{"compound": "(100)-oriented NbZn7In2HgS8O37 surface", "space_group": "C222_1", "method": "ML-r²SCAN", "E_surf [J m-2]": 0.47}
{"compound": "Zn5Se4S", "space_group": "I-4", "system": "single Se ↔ Zn site swap, charge: 0", "method": "ML-r²SCAN", "formation energy of a pair of neighbouring anti-site defects [eV]": 5.71}
{"compound": "La6CoRuSn2", "space_group": "I4/mmm", "method": "ML-r²SCAN", "plasma frequency [eV]": 3.05}
{"compound": "CuCoCrO4", "space_group": "P4_122", "system": "at 300 K", "method": "ML-r²SCAN+U", "κ_lat without phonon-isotope scattering [W/mK]": 6.5}
{"compound": "S2Cu3Al3", "space_group": "Pn-3m", "method": "ML-HSE06", "estimated energy band gap [eV]": 0.00}
{"compound": "Li8Mg12ZnAu3", "space_group": "R-3m", "method": "ML-r²SCAN", "heat of formation [eV atom⁻¹]": -0.27}
{"compound": "(301)-oriented Ba3Zn2O6 surface", "space_group": "I4/mmm", "method": "ML-RPBE", "CO adsorption energy (RPBE) [eV]": -0.97}
{"compound": "a-Se-Sb-Hf (19 at.% Sb and 7 at.% Hf, balance Se)", "method": "ML-r²SCAN", "remark": "a learned potential made the glass", "total dielectric constant (electronic + ionic)": 18.9}
{"compound": "Nb2C (01−12)/Zn (0001) interface", "method": "ML-r²SCAN+rVV10", "remark": "this method failed a lab check", "work of separation [J m-2]": 2.95}
{"compound": "AgHf2Se4", "space_group": "C2/c", "method": "ML-r²SCAN+rVV10", "plasma frequency [eV]": 2.58}
{"compound": "Ca3Ga3SiGe", "space_group": "C2/m", "method": "ML-r²SCAN, quasi-harmonic to first order", "r²SCAN orientation-averaged coefficient of linear thermal expansion at 300 K [10⁻⁶/K]": 15.7}
{"compound": "amorphous As81Cu13Ga6 oxide", "method": "ML-r²SCAN+rVV10", "remark": "a learned potential made the glass", "Young's modulus (Y) [GPa]": 46.8}
{"compound": "(211)-oriented CBrClF2 surface", "space_group": "P2_13", "method": "ML-r²SCAN", "ionization energy [eV]": 7.89}
{"compound": "Pd", "space_group": "Fm-3m", "system": "dilute Ag solute", "method": "ML-r²SCAN", "solution energy referenced to the solute's elemental chemical potential [eV]": -0.01}
{"compound": "Ba2CaHfH2O4", "space_group": "P4/mbm", "method": "ML-HSE06", "remark": "without LO-TO splitting", "maximum zone-center phonon frequency (no LO-TO splitting) [cm-1]": 1328}
{"compound": "(11-2)-oriented Sr2GaSi2 surface", "space_group": "C2/m", "method": "ML-r²SCAN", "energy of fluorine adsorption with the regularized-restored SCAN (r²SCAN) functional [eV]": -2.41}